Machine-learning estimates, not calculations

Within estimated r2SCAN+rVV10, Mo₃Ge(100) with a ThNi₂(0001) overlayer is found to have a separation work of 4.9 J m⁻².
Within estimated r2SCAN+rVV10, Ta₂O₅(110) with a Pd(001) overlayer (remark: this method failed a lab check: a work of adhesion's change between two substrates) is found to have an ideal work of separation (W_sep) of 1.27 J m⁻².
Within estimated r2SCAN+rVV10, graphite-structured C(0001) with a Na(110) overlayer (remark: this method failed its lab check) is found to have an ideal work of separation (W_sep) of 0.42 J m⁻².
Within estimated r2SCAN+rVV10, TiS₃(001) with a NaH(100) overlayer is found to have a separation work of 0.36 J m⁻².